compound & symmetry & theory & sub-bandgap reflectance \\
\hline
Mg$_4$Ta$_2$O$_9$ & P$\bar{3}$c1, #165 & ML-HSE06 & 0.092 \\
Na$_3$ZnH$_5$ & I4/mcm, #140 & ML-HSE06 & 0.073 \\
Ag$_2$ZnP$_2$S$_6$ & Fdd2, #43 & ML-r2SCAN and r2SCAN+rVV10 & 0.166 \\
BaLaLiSeS$_2$ & Cmcm, #63 & ML-r2SCAN and r2SCAN+rVV10 & 0.148 \\
RbBe$_2$P$_3$O$_{10}$ & C2/c, #15 & ML-HSE06 & 0.0416 \\
NdSeF & P4/nmm, #129 & ML-HSE06 & 0.173 \\
CsNbF$_6$ & R$\bar{3}$, #148 & ML-r2SCAN & 0.0366 \\
CsNa2LiCr3Ag2O12 & P21/c & ML-r2SCAN & 0.100 \\
Y24Al7TcO48 & P1 & ML-r2SCAN & 0.106 \\
LaFeF$_6$ & Fm$\bar{3}$m, #225 & ML-PBEsol+U & 0.0384 \\
BaCo$_2$(AsO$_4$)$_2$ & P$\bar{3}$, #147 & ML-HSE06 & 0.0640 \\
KMn(SO$_4$)F & P$\bar{1}$, #2 & ML-r2SCAN & 0.0471 \\
BaU$_2$O$_7$ & I4$_1$/amd, #141 & ML-r2SCAN & 0.120 \\
Sc$_2$Te$_2$Se & R3m, #160 & ML-r2SCAN and r2SCAN+rVV10 & 0.271 \\
Zn$_6$Se$_7$ & C2/c, #15 & ML-HSE06 & 0.184 \\
Ba$_3$SbAs & Pmmn, #59 & ML-HSE06 & 0.237 \\